Values estimated by a neural network for known or invented materials (not simulated directly).

Formula, Space group, System, Method, Remark, Result
PaNiCu2, Pmmn, -, ML-r2SCAN meta-GGA, -, states at Fermi level 0.61 per eV per atom
Al₅O₁₀Si₂₀Ti₂Zn₃, "Cm, no. 8", -, ML-r2SCAN meta-GGA, -, resistivity times mean free path along worst axis 579 ×10⁻¹⁶ Ω m²
Sc5TiIn2Fe2, Fm-3m, -, ML-r2SCAN meta-GGA, -, size of the spin polarisation at Fermi level 2.6 %
InN(101̄0) [P6₃mc] on top of Bi₂GeTe₄(0001) [R3̄m], -, -, ML-r²SCAN+rVV10 with HSE06 band edges, -, conduction offset (film less substrate) -0.40 eV
F₂₄MoRh₅, "P2, no. 3", -, ML-r²SCAN+rVV10, -, Young's modulus 56 GPa
As₃S₆Sb, "R3m, no. 160", -, ML-r²SCAN+rVV10 and r²SCAN, -, mean longitudinal polar phonon 25.9 meV
Mn4Ru2PtGa, R-3m, -, ML-r2SCAN meta-GGA, -, width of hyperbolic range 0.000 eV
Hg₂P₄SiTi, "I4̄, no. 82", "vacancy on the Si sublattice, optimal growth conditions for forming the defect", ML-r²SCAN with HSE06 band edges, further charges may be stable, formation energy with Fermi level at valence band top (charge +2) 0.61 eV
GeHo₂N₂O₃Sr, "P2₁2₁2₁, no. 19", temp. 300 K, ML-r2SCAN meta-GGA, -, lattice thermal conductivity 2.47 W/(m K)
NiO₈Ta₂Zn₂, "C2/c, no. 15", -, ML-r²SCAN+U and HSE06, -, ionic permittivity 11.3
niobium oxytribromide (NbOBr₃), "P4̄2₁m, no. 113", -, ML-r²SCAN+rVV10 shifted to the HSE06 gap, -, birefringence at long wavelengths 0.102
Br₂H₁₀N₂W₂, "C2/m, no. 12", -, ML-r²SCAN+rVV10 shifted to the HSE06 gap, -, direct absorption at 589 nm 0.0 per μm